Estimates from a network trained on simulations for known or invented materials

Formula; Space group; Method; Result
BaMg3Cu intermetallic; P21/m, no. 11; ML-r2SCAN meta-GGA; ωp 3.47 eV
P5Cd4Al; P4/mmm, no. 123; ML-r2SCAN, from the Fermi surface; direction-averaged plasma frequency 4.24 eV
Sc3Pd4; R-3; ML-r2SCAN, from the Fermi surface; direction-averaged plasma frequency 3.29 eV
Sc3NiGe2 (scandium nickel germanide); Pnma, no. 62; ML-r2SCAN meta-GGA; ωp 1.64 eV
MnRh5Ir6; Immm; ML-r2SCAN, from the Fermi surface; direction-averaged plasma frequency 4.53 eV
CsAg2Te3; P21/m; ML-r2SCAN+rVV10; ωp 2.38 eV
YPdSb2 (yttrium palladium antimonide); P4/nmm, no. 129; ML-r2SCAN meta-GGA; ωp 4.31 eV
GeNi2; P63/mmc; ML-r2SCAN meta-GGA; ωp 4.95 eV
Cr3Si-type Ti3Pt; -; ML-r2SCAN meta-GGA; ωp 3.06 eV
Ni5Al4Ge (nickel aluminum germanide); P4/m, no. 83; ML-r2SCAN meta-GGA; ωp 5.68 eV
CaAgZnSn2; I-4m2; ML-r2SCAN meta-GGA; ωp 4.52 eV
Sc2MgCu2Au2In; Pmmm, no. 47; ML-r2SCAN meta-GGA; ωp 4.91 eV